Estimates for ideal, clean interfaces

Re (0001) deposited on PbF2 (110) | ML-r2SCAN+rVV10 (remark: this method failed a lab check: a work of adhesion's change between two substrates) | work of separation: 0.9 J/m²